Predictions of a model fitted to DFT (not first-principles results)

* CsErTe2 (space group R-3m): ML-r2SCAN+rVV10 and r2SCAN electron Fröhlich coupling constant 1.58
* CdIn₄P₄Se (space group R3m): ML-r2SCAN+rVV10 shifted to the HSE06 gap ordinary-ray index of refraction at a wavelength of 589 nm 3.24